Estimates from a network trained on simulations (not calculations):

Formula  Method  Remark  Φ$_{Bn}$ [eV]
Fm-3m La(100) on I-42d CuGaTe2(110)  ML-r2SCAN+rVV10 with HSE06 band edges  this method failed a lab check  0.54
cubic Sr$_3$SnO(111) deposited on trirutile Bi$_2$MgO$_6$(100)  ML-r2SCAN+rVV10 with HSE06 band edges  this method failed a lab check  -0.99
hexagonal LaCu$_2$(10$\bar{1}$1) deposited on cubic SrO(100)  ML-r2SCAN+rVV10 with HSE06 band edges  this method failed a lab check  0.97
bcc Nb(100) deposited on cubic CdSe(100)  ML-r2SCAN+rVV10 with HSE06 band edges  this method failed a lab check  0.07
TiSi$_2$(010) [Cmcm] deposited on tetragonal Bi$_2$O$_2$Se(101)  ML-r2SCAN+rVV10 with HSE06 band edges  this method failed a lab check  -0.62
Cmcm LaRh(111) on P63mc AlN(10-10)  ML-r2SCAN+rVV10 with HSE06 band edges  this method failed a lab check  2.78
fcc Ag(111) deposited on tetragonal GeO$_2$(100)  ML-r2SCAN+rVV10 with HSE06 band edges  this method failed a lab check  -0.20
monoclinic MoO$_2$(10$\bar{1}$) deposited on monoclinic CaGa$_4$O$_7$(100)  ML-r2SCAN+rVV10 with HSE06 band edges  this method failed a lab check  1.53